Predictions of a model fitted to DFT for real and hypothetical materials (not simulated directly).

* C16H14Cl3N3O [P-1, #2]: ML-r2SCAN+rVV10 me* 7.0 m0
* BaPtTiSe6 [P312, #149]: ML-GW (G₀W₀@r2SCAN) predicted electronic band gap 1.22 eV
* hafnium oxide [Pnma, #62], H_i defect: an ML model of the study of a defect (r2SCAN, against HSE06's band edges) (remark: further charges may be stable) mid-gap defect formation energy in the most favourable chemical-potential limit 1.48 eV
* VRhIrGa [I-4m2, #119]: ML-r²SCAN predicted electronic band gap 0.00 eV
* BeCN2 (010) surface [Cm, #8], from the bulk band edges: ML-r²SCAN valence band maximum below the vacuum level 5.94 eV
* β-AlIn0.5Ga0.5O3/β-Al0.75Ga1.25O3 on β-Ga2O3(−201): an ML model of a dielectric-dependent hybrid with spin–orbit coupling (remark: this method failed a lab check) valence-band offset (β-AlIn0.5Ga0.5O3 minus β-Al0.75Ga1.25O3) 0.35 eV
* KSnO(AsO4) [Pna21, #33], K_O defect: ML-HSE (remark: further charges may be stable) acceptor ionization energy (0/-) 3.58 eV
* Fm-3m Pt(100) on R-3m GeAs2Se4(0001): ML-r2SCAN+rVV10 (remark: this method failed a lab check) ideal work of separation (W_sep) 2.01 J m⁻²
* RuSiSeP (100) surface [Pmc21, #26]: ML-GGA-PBEsol WF 4.90 eV
* BeCo/Si(111) stack: ML-r²SCAN energy per unit interface area -0.42 J m⁻²
* junction between KTa0.5Sb0.5O3 and CaZrO3, coherently strained to (001)-oriented K0.5Ag0.5Ta0.75Sb0.25O3: an ML model of a dielectric-dependent hybrid with spin–orbit coupling (remark: this method failed a lab check) valence-band offset (KTa0.5Sb0.5O3 minus CaZrO3) -0.15 eV
* Tl3CdBr2Cl3 [C2/m], Se on Cl's site: an ML model of the study of a defect (r2SCAN+rVV10, against HSE06's band edges, with one trapped carrier's self-interaction removed) (remark: further charges may be stable) mid-gap defect formation energy in the most favourable chemical-potential limit 0.22 eV
* Mg2TaN3 [C2/c], (010) surface: ML-r²SCAN valence band maximum below the vacuum level 4.65 eV
* amorphous Ta65In23Nb12 oxide: ML-r2SCAN+rVV10 (remark: a learned potential made the glass) mass density 7.10 g/cm³
* ZrBeP (112) surface [I-4m2, #119]: ML-r²SCAN E_surf 1.14 J m⁻²
* KRh2ZnGa2 [P4/nmm, #129]: ML-r2SCAN+rVV10 formation energy per atom -0.43 eV atom⁻¹
* Sc3CoN4 (103) surface [Immm, #71]: ML-r²SCAN WF 3.65 eV
* LaAl0.25Lu0.75O3/LaGa0.5Sc0.5O3 on GdScO3(001): an ML model of a dielectric-dependent hybrid with spin–orbit coupling (remark: this method failed a lab check) valence-band offset (LaAl0.25Lu0.75O3 minus LaGa0.5Sc0.5O3) 0.56 eV
* Cd(10-10)/1L-ZrSe2 junction: ML-r2SCAN+rVV10 unrelaxed interfacial cleavage energy 0.50 J m⁻²
* Mg8CuGa2 [C2/m], (001) surface: ML-r²SCAN E_surf 0.75 J m⁻²
* junction between InGaN (In content 6.25%) and AlGaN (Al content 12.5%), coherently strained to (0001)-oriented Al0.5625Ga0.4375N: ML-HSE06 with spin–orbit coupling (remark: this method failed a lab check) conduction-band offset (Al0.125Ga0.875N minus In0.0625Ga0.9375N) 0.34 eV
* KPrTe2(10-14)/CuInSe2(110) heterostructure, fit 2: ML-r2SCAN+rVV10 with HSE06 band edges (remark: 4f levels left out) valence-band offset (KPrTe2 minus CuInSe2) -0.06 eV
* NbB(010) (CrB type) with a Ru(0001) overlayer: ML-r2SCAN+rVV10 (remark: this method failed a lab check) separation work 5.09 J m⁻²
* In0.75Ga0.25As0.8125Sb0.1875/InAs on MgS0.5Se0.5(001): ML-HSE06 with spin–orbit coupling (remark: this method failed a lab check) valence-band offset (In0.75Ga0.25As0.8125Sb0.1875 minus InAs) 0.21 eV
* NiMnSb(111) contact on Ge(111), fit 2: ML-r2SCAN+rVV10 with HSE06 band edges (remark: this method failed a lab check) n-type barrier height 0.60 eV
* non-crystalline Si0.53Ti0.47O1.66N0.226: ML-r2SCAN+rVV10 (remark: a learned potential made the glass) mass density 3.01 g/cm³
* Ag5Sb20Pd3Pt2 [C2, #5]: ML-r²SCAN Drude plasma energy ħΩ_p 2.78 eV
* WIr3/AlP(001) stack: ML-r2SCAN with HSE06 band edges (remark: this method failed a lab check) n-type barrier height 0.69 eV
* junction between β-AlIn0.25Ga0.75O3 and β-Al0.75In0.5Ga0.75O3, coherently strained to (010)-oriented β-In0.25Ga1.75O3: an ML model of a dielectric-dependent hybrid with spin–orbit coupling (remark: this method failed a lab check) conduction-band offset (β-Al0.75In0.5Ga0.75O3 minus β-AlIn0.25Ga0.75O3) -0.58 eV
* Ir(111)/1L-WS2 junction: ML-r2SCAN+rVV10 unrelaxed interfacial cleavage energy 1.19 J m⁻²
* NaBiOSe [P21, #4]: ML-r²SCAN me* 0.43 m0
* La2GaN3 [Cmc21, #36]: ML-r2SCAN+rVV10 compression modulus 126 GPa